{"compound": "PbSe(110) (Fm3̄m)/Pb₂ZrTiO₆(110) (I4mm) [perovskite (100)] heterointerface", "method": "ML-r2SCAN+rVV10 with HSE06 band edges", "VBO (PbSe relative to Pb₂ZrTiO₆) [eV]": 1.84}
{"compound": "FePt(101) (P4/mmm) deposited on Nb₃Se₄(101̄0) (P6₃/m)", "method": "ML-r2SCAN+rVV10", "remark": "this method failed a lab check", "separation work [J/m^2]": 1.92}
{"compound": "Cs₂PdSn₂", "space_group": "Cmcm", "method": "ML-r2SCAN+rVV10", "static εr": 14.1}
{"compound": "Ba6Mg20In3", "space_group": "R-3m", "method": "ML-r2SCAN", "estimated electronic band gap [eV]": 0.00}
{"compound": "Sr₄GdO(BO₃)₃", "space_group": "Cm", "method": "ML-r2SCAN", "effective hole mass [m0]": 3.9}
{"compound": "amorphous Zr56Ti31La13 oxide", "method": "ML-r2SCAN", "remark": "a learned potential made the glass", "total dielectric constant (electronic + ionic)": 25.1}
{"compound": "K₃SmV₂O₈", "space_group": "P3̄m1", "method": "ML-r2SCAN", "ε_inf": 3.14}
{"compound": "Sr₂Ca₂P₂O", "space_group": "I4/mmm", "method": "ML-r2SCAN", "effective hole mass [m0]": 0.56}
{"compound": "CuPd(110) on Nb-ended NbB2(0001) (aluminium diboride structure)", "method": "ML-r2SCAN+rVV10", "remark": "this method failed a lab check", "ideal work of separation (W_sep) [J/m^2]": 4.78}
{"compound": "amorphous Fe59B17Zr24", "method": "ML-r2SCAN", "remark": "a learned potential made the glass; the modulus is about 15% above a fully relaxed glass's", "modulus of elasticity in tension [GPa]": 129}
{"compound": "Sc5Si3 on N-terminated diamond(001)", "method": "ML-r2SCAN with HSE06 band edges", "remark": "this method failed a lab check", "φBn [eV]": 3.47}
{"compound": "KNa3Sr2LiP9", "space_group": "Pmn21", "system": "at 300 K", "method": "ML-r2SCAN+rVV10", "phonon thermal conductivity of the isotopically pure crystal [W m⁻¹ K⁻¹]": 0.95}
{"compound": "SrCu₈P₄", "space_group": "Pmma", "method": "ML-r2SCAN", "estimated electronic band gap [eV]": 0.00}
{"compound": "Cs₄Gd₃H₈", "space_group": "Pmn2₁", "method": "ML-r2SCAN", "compression modulus [GPa]": 18.1}
{"compound": "Cs₅In₃Te₇ (1̄11) surface", "space_group": "P1̄", "method": "ML-r2SCAN", "valence band maximum below the vacuum level [eV]": 4.21}
{"compound": "Rb₃Ag₃As₂", "space_group": "R3̄m", "system": "As self-interstitial", "method": "ML-DD-RSH-CAM", "remark": "further charges may be stable", "(+/0) charge transition level above the VBM [eV]": 0.47}